Estimates from a network trained on simulations for real and hypothetical materials:

formula & functional & remark & static dielectric constant \\
\hline
amorphous Y2O3-SiO2-Al2O3 (32.4 mol% Y2O3 and 11.5 mol% Al2O3, balance SiO2) & ML-r2SCAN meta-GGA & a learned potential made the glass & 10.8 \\
amorphous Te55Ga19Ge13Si13 & ML-r2SCAN meta-GGA & a learned potential made the glass & 15.6 \\